According to ML-r2SCAN with HSE06 band edges, Ni on O's site in MgSn2O5 (Cmcm) (remark: further charges may be stable) has a transition level above valence band (+1/0) of 2.92 eV.

At the ML-r2SCAN+rVV10 with HSE06 band edges level, the I_Se defect in InSe (indium(II) selenide) (P63/mmc, #194) (remark: further charges may be stable) shows a transition level above valence band (+1/0) of 1.18 eV.

According to ML-r2SCAN with HSE06 band edges, F on O's site in SrCa5O6 (C2/m) (remark: further charges may be stable) has a transition level above valence band (+1/0) of 5.19 eV.

According to ML-DFT-HSE06, Te on P's site in NaP (P212121) (remark: further charges may be stable) has a transition level above valence band (+1/0) of 0.88 eV.

At the ML-r2SCAN with HSE06 band edges level, the Mg_Sn defect in S4 Sn1 Th1 Tl2 (P2/m, #10) (remark: further charges may be stable) shows a transition level above valence band (+1/0) of 0.01 eV.

At the ML-DFT-HSE06 level, the F_O defect in Al4 O15 Sr6 Y2 (C2, #5) (remark: further charges may be stable) shows a transition level above valence band (+1/0) of 5.30 eV.

At the ML-r2SCAN with HSE06 band edges level, the Al_i defect in cubic aluminium nitride (F-43m, #216) (remark: further charges may be stable) shows a transition level above valence band (+1/0) of 4.49 eV.

According to ML-DFT-HSE06, the V_Bi defect in half-Heusler TbPdBi (remark: further charges may be stable; 4f levels left out) has a transition level above valence band (+1/0) of 0.12 eV.

According to ML-DFT-HSE06, the Zr_Ba defect in Ba4 Se1 Te3 (P-43m, #215) (remark: further charges may be stable) has a transition level above valence band (+1/0) of 2.10 eV.

At the ML-DFT-HSE06 level, the Ba_P defect in Hf4 O18 P1 V3 (Cmce, #64) (remark: further charges may be stable) shows a transition level above valence band (+1/0) of 1.10 eV.

At the ML-r2SCAN with HSE06 band edges level, I on Te's site in BeTe (F-43m) (remark: further charges may be stable) shows a transition level above valence band (+1/0) of 2.60 eV.

At the ML-r2SCAN+rVV10 with HSE06 band edges level, the Al_Cd defect in Ag2 Al1 Cd1 P1 S3 Se2 (P1, #1) (remark: further charges may be stable) shows a transition level above valence band (+1/0) of 1.73 eV.

At the ML-DFT-HSE06 level, the Eu_Zn defect in Ga1 N4 P1 Zn2 (I-4, #82) (remark: further charges may be stable) shows a transition level above valence band (+1/0) of 1.78 eV.

At the ML-DFT-HSE06 level, F on O's site in TlNO (P21/c) (remark: further charges may be stable) shows a transition level above valence band (+1/0) of 1.24 eV.

According to ML-DFT-r2SCAN, As on Sr's site in CsSr4YAs4 (Cc) (remark: further charges may be stable) has a transition level above valence band (+1/0) of 0.69 eV.

At the ML-r2SCAN with HSE06 band edges level, the H_i defect in Mo4 O16 Rb4 Th1 (C2/c, #15) (remark: further charges may be stable) shows a transition level above valence band (+1/0) of 3.73 eV.